Surrogate-model predictions

{"compound": "BaBiO3(10-1) on top of cubic C(110)", "method": "ML-estimated r2SCAN+rVV10", "work of separation [J/m²]": 2.26}
{"compound": "V5Si3(100) on top of PbS(100)", "method": "ML-estimated r2SCAN+rVV10", "remark": "this method failed a lab check: work of separation", "work of separation [J/m²]": 2.62}
{"compound": "Nb3Pt(110) on top of HfTe2(0001)", "method": "ML-estimated r2SCAN+rVV10", "work of separation [J/m²]": 1.67}
{"compound": "NbTe2(10-1) on top of Pt(111)", "method": "ML-estimated r2SCAN+rVV10", "work of separation [J/m²]": 1.65}
{"compound": "Al(100) on top of SrTl(110)", "method": "ML-estimated r2SCAN+rVV10", "work of separation [J/m²]": 1.53}
{"compound": "Fm-3m Co2MnSi(111) on Pm-3m ZrRu(100)", "method": "ML-estimated r2SCAN+rVV10", "work of separation [J/m²]": 4.7}
{"compound": "Pnma SrRuO3(010) on Pm-3m LaAlO3(110)", "method": "ML-estimated r2SCAN+rVV10", "remark": "this method failed a lab check: work of separation", "work of separation [J/m²]": 1.37}
{"compound": "ZrGe(010) on top of BaI2(100)", "method": "ML-estimated r2SCAN+rVV10", "remark": "this method failed a lab check: work of separation", "work of separation [J/m²]": 0.65}
{"compound": "I4/mmm In(101) on R-3 Ba2BiSbO6(0001)", "method": "ML-estimated r2SCAN+rVV10", "remark": "this method failed a lab check: work of separation", "work of separation [J/m²]": 0.96}
{"compound": "PtSe2(0001) on top of SnSe2(0001)", "method": "ML-estimated r2SCAN+rVV10", "remark": "this method failed a lab check: work of separation", "work of separation [J/m²]": 0.37}
{"compound": "ZrS3(001) on top of cubic CdS(110)", "method": "ML-estimated r2SCAN+rVV10", "work of separation [J/m²]": 0.24}
{"compound": "Mo2GaC(0001) on top of CaSnF6(11-20)", "method": "ML-estimated r2SCAN+rVV10", "remark": "this method failed a lab check: work of separation", "work of separation [J/m²]": 1.93}
{"compound": "hexagonal C(0001) on top of TaB2(10-12)", "method": "ML-estimated r2SCAN+rVV10", "work of separation [J/m²]": 1.02}
{"compound": "Pm-3m NdB6(111) on P63/mmc Tc(0001)", "method": "ML-estimated r2SCAN+rVV10", "work of separation [J/m²]": 3.08}
{"compound": "CuAu(101) on a BeAl2O4(101) substrate", "method": "ML-estimated r2SCAN+rVV10", "remark": "this method failed a lab check: a work of adhesion's change between two substrates", "work of separation [J/m²]": 1.1}
{"compound": "Zr(10-11) on top of MnAs(10-11)", "method": "ML-estimated r2SCAN+rVV10", "work of separation [J/m²]": 3.54}